Surrogate-model predictions for known or invented materials (not calculations):

| Formula | Symmetry | System | Theory | Remark | Result |
|---|---|---|---|---|---|
| Zn₄B₆O₁₃ | I4̄3m | (110) slab | ML-PBEsol | - | ionisation energy 6.94 eV |
| GaSb/In0.1875Al0.25Ga0.5625Sb on InAs(001) | - | - | ML-HSE06 with spin–orbit coupling | this method failed a lab check | valence band offset of GaSb with respect to In₀.₁₈₇₅Al₀.₂₅Ga₀.₅₆₂₅Sb 0.04 eV |
| Sr₄AsNTe | Pm | - | ML-r2SCAN+rVV10 | - | ΔH_f -1.38 eV per atom |
| lithium thallium plutonium sulfide (LiTl₃Pu₂S₆) | R3m | - | ML-r2SCAN+rVV10 | without LO-TO splitting | ω_max(Γ) 322 cm⁻¹ |